cubic Ra$_{2}$ScNpO$_{6}$ (Fm$\bar{3}$m, #225)
functional: ML-r2SCAN
electron effective mass m*: 18.7 m₀

tetragonal Tl$_{2}$ReBr$_{2}$Cl$_{4}$ (I4/mmm, #139)
functional: ML-r²SCAN+rVV10
electron effective mass m*: 2.06 m₀

triclinic AgNiO(SbO$_{4}$) (P$\bar{1}$, #2)
functional: ML-r²SCAN+U
electron effective mass m*: 2.45 m₀

orthorhombic Cu$_{5}$CoSc$_{6}$O$_{13}$ (Amm2, #38)
functional: ML-r²SCAN+U
electron effective mass m*: 6.1 m₀

tetragonal HfScMoO$_{6}$ (P4/n, #85)
functional: ML-r²SCAN+U
electron effective mass m*: 1.77 m₀

Ba3ScRuO6 (R-3c)
functional: ML-r2SCAN
electron effective mass m*: 6.7 m₀

monoclinic Na$_{2}$Mg$_{6}$B$_{4}$Pt$_{9}$O$_{31}$ (Cm, #8)
functional: ML-r2SCAN
electron effective mass m*: 2.27 m₀

monoclinic Rb$_{4}$Sn$_{2}$Te$_{7}$S (C2/m, #12)
functional: ML-r²SCAN+rVV10
electron effective mass m*: 0.52 m₀

triclinic Gd$_{3}$ZrO$_{7}$ (P$\bar{1}$, #2)
functional: ML-r2SCAN
electron effective mass m*: 6.0 m₀

triclinic RaLi$_{2}$In$_{4}$SnSe$_{6}$ (P1, #1)
functional: ML-r2SCAN
electron effective mass m*: 0.49 m₀

orthorhombic Sr$_{2}$CoHfSe$_{5}$ (Cmc2$_{1}$, #36)
functional: ML-r²SCAN+rVV10
electron effective mass m*: 1.10 m₀

orthorhombic CdAl$_{3}$Sb$_{5}$ (Pna2$_{1}$, #33)
functional: ML-r²SCAN+rVV10
electron effective mass m*: 0.40 m₀